# Machine-learning estimates for materials that may not exist (not calculations)

At the ML-r2SCAN with HSE06's shift level, amorphous Si78P16Sr6 oxide (remark: a learned potential made the glass; this method failed a lab check) shows an estimated Tauc gap of 7.40 eV.